## AlAuMg6 (space group I4/mmm)
ML-r²SCAN results
colour CIELAB (L*): 94

## BaMgNi6Pd2Cu2 (space group P6/mmm)
ML-r²SCAN results
colour CIELAB (L*): 80

## La3RuN4F (space group I4/mcm)
ML-r²SCAN+rVV10 results
colour CIELAB (L*): 63

## Ga5Pt3 (space group I4/m)
ML-r²SCAN results
colour CIELAB (L*): 80

## Co2CuTe2 (space group Ibam)
ML-r²SCAN results
colour CIELAB (L*): 78

## RuCuNiBa (space group P63mc)
ML-r²SCAN results
colour CIELAB (L*): 78

## Ga2Au2HfSn (space group Fm-3)
ML-r²SCAN results
colour CIELAB (L*): 81

## CaBaAs (space group P4/nmm)
ML-r²SCAN+rVV10 results
colour CIELAB (L*): 59